Machine-learning estimates, not calculations

| crystal | functional | remark | interfacial work of separation [J m-2] |
|---|---|---|---|
| hcp Os (10-10) grown on cementite-type Cr3C (010) | ML-predicted r2SCAN+rVV10 | - | 7.6 |
| bcc Cr (100) grown on orthorhombic Ti3B4 (001) | ML-predicted r2SCAN+rVV10 | - | 3.3 |
| Fm-3m LuS(100) on Cmcm YSi(001) | ML-predicted r2SCAN+rVV10 | - | 1.1 |
| C15 HfMo2 (111) grown on cubic LaMg2 (111) | ML-predicted r2SCAN+rVV10 | - | 3.3 |
| I4/mcm W5Si3(101) on R-3m Ba3P2O8(0001) | ML-predicted r2SCAN+rVV10 | this method failed a lab check: work of separation | 0.8 |
| rhombohedral NaHF2 (11-20) grown on orthorhombic TaVO5 (101) | ML-predicted r2SCAN+rVV10 | - | 0.8 |
| hexagonal BaAg5 (11-21) grown on tetragonal NbAs (001) | ML-predicted r2SCAN+rVV10 | - | 2.3 |
| cubic TmAu (111) grown on hexagonal Pt2B (0001) | ML-predicted r2SCAN+rVV10 | - | 3.6 |
| orthorhombic MoP2 (111) grown on α-Pt2Si (112) | ML-predicted r2SCAN+rVV10 | - | 2.4 |
| I-42d AgAlTe2(101) on Pnma YF3(010) | ML-predicted r2SCAN+rVV10 | - | 0.7 |
| Fm-3m K2Te(110) on Pnma Sr3SiO(100) | ML-predicted r2SCAN+rVV10 | - | 0.4 |
| rhombohedral Bi (01-12) grown on trigonal GeO2 (10-11) | ML-predicted r2SCAN+rVV10 | this method failed a lab check: work of separation | 0.9 |
| Fm-3m Pd(111) on P6/mmm SrAg5(0001) | ML-predicted r2SCAN+rVV10 | - | 3.1 |
| cubic V3Si (100) grown on cubic Li2S (111) | ML-predicted r2SCAN+rVV10 | this method failed a lab check: work of separation | 1 |
| MAX-phase Ti2GaN (0001) grown on hexagonal NbSe2 (0001) | ML-predicted r2SCAN+rVV10 | - | 3.1 |
| Pb (001) on top of TiB (210) (FeB type) | ML-predicted r2SCAN+rVV10 | this method has passed no lab check, and failed one on pairs that react | 1.8 |
| tetragonal ZrAl3 (001) grown on bcc V (100) | ML-predicted r2SCAN+rVV10 | - | 3.7 |
| P3221 SiO2(10-10) on Pnna SnWO4(010) | ML-predicted r2SCAN+rVV10 | - | 1.8 |
| hexagonal Re (10-10) grown on cubic AcH2 (110) | ML-predicted r2SCAN+rVV10 | - | 1.9 |
| trigonal Ti3O (0001) grown on rhombohedral La2GeI2 (0001) | ML-predicted r2SCAN+rVV10 | this method failed a lab check: work of separation | 0.8 |
| L10 MnPt (101) grown on orthorhombic LaGaO3 (110) | ML-predicted r2SCAN+rVV10 | this method failed a lab check: work of separation | 1.3 |
| fcc Pt (111) grown on cubic GeTe (110) | ML-predicted r2SCAN+rVV10 | this method failed a lab check: work of separation | 2.2 |
| cubic ZrMo2 (111) grown on orthorhombic SrCaSn (100) | ML-predicted r2SCAN+rVV10 | this method failed a lab check: work of separation | 1.9 |
| cubic Rb2O (110) grown on cubic CsPbF3 (100) | ML-predicted r2SCAN+rVV10 | - | 0.8 |